# ML estimates for real and hypothetical materials (not simulated directly)

We ran ML-r²SCAN on CuBe₂AlS₄ (I4̄2m) (temperature: 300 K) and found that its phonon frequency below which 90% of the heat is carried is 174 cm-1.

When Sr₃Cu₂In₃ (C2/m) is calculated with ML-r²SCAN, the vibrational free energy F_vib at T = 200 K is -20.8 meV atom⁻¹.

We ran ML-r²SCAN+rVV10 shifted to the HSE06 gap on SrZnH₃ (P1̄) and found that its direct optical absorption coefficient α at λ = 589 nm is 0.0 per μm.

We ran ML-r²SCAN on La₃Mg₃ZnPt₂ (P6̄2m) and found that its reflectance dip wavelength is 400 nm.